Approximate values: calculated results with some random noise added.

Modelling ScPd2Ga on GaAs(001) (remark: this method failed its lab check) with approximate r²SCAN with HSE06 band edges, one finds that the n-type Schottky barrier is about 0.50 eV.
Method: approximate r²SCAN with HSE06 band edges; property: n-type Schottky barrier; structure: a PtCoO2 contact on Ga2AsP(001) (remark: this method failed its lab check); value: 1.2 eV.
This section concerns a PdSi contact on AlP(001) (remark: this method failed a lab check: a barrier's change between two contacts on one III–V crystal; this method failed a lab check: a barrier's change between two nitrides or other such compounds on Si or Ge), whose n-type Schottky barrier in approximate r²SCAN with HSE06 band edges is 0.67 eV.
In this work, the n-type Schottky barrier for monolayer WSSe (S side down) on Cd(0001) (remark: this method failed a lab check: a barrier's change between two contacts, against spectra) at the approximate r²SCAN+rVV10 with HSE06 band edges level is 0.59 eV.
Approximate r²SCAN+rVV10 with HSE06 band edges | a MgAg(110) [Pm-3m] contact on CaTiSiO5(100) [P2_1/c] (remark: this method failed a lab check: a barrier's change between two metals on one substrate) | n-type Schottky barrier | about 0.5 eV
In the case of a ScSi(010) [Cmcm] contact on Cu3AsS4(010) [Pmn2_1] (remark: this method failed a lab check: a barrier's change between two metals on one substrate), the n-type Schottky barrier from approximate r²SCAN+rVV10 with HSE06 band edges is about 0.52 eV.
Estimated n-type Schottky barrier for a Tl contact on ZnS(001) (remark: this method failed a lab check: a barrier's change between two contacts on one III–V crystal; this method failed a lab check: a barrier's change between two nitrides or other such compounds on Si or Ge) (approximate r²SCAN with HSE06 band edges): about 1.92 eV.
Modelling Eu on ZnO(0001) (remark: this method failed its lab check) with approximate r²SCAN with HSE06 band edges, one finds that the n-type Schottky barrier is about -0.42 eV.
Property: n-type Schottky barrier; system: SrGe on Si(111); approximate r²SCAN with HSE06 band edges value: about 0.57 eV.
The table lists the approximate r²SCAN+rVV10 with HSE06 band edges n-type Schottky barrier for a ZrSiSe(001) [P4/nmm] contact on KMgH3(100) [Pm-3m] (remark: this method failed a lab check: a barrier's change between two metals on one substrate) as 2.60 eV.
System: Pt(111) on Zr-ended SrZrO3(010) (orthorhombic perovskite structure); functional: approximate r²SCAN+rVV10 with HSE06 band edges; n-type Schottky barrier: 2.91 eV.
We report the approximate r²SCAN+rVV10 with HSE06 band edges n-type Schottky barrier for Pnma TiSi(001) on P63/m Si3N4(0001) (remark: this method failed a lab check: a barrier's change between two metals on one substrate) as about 2.94 eV.
We consider Ti3Pt5 on Si(111) (remark: this method failed its lab check), for which the approximate r²SCAN with HSE06 band edges n-type Schottky barrier is 0.46 eV.
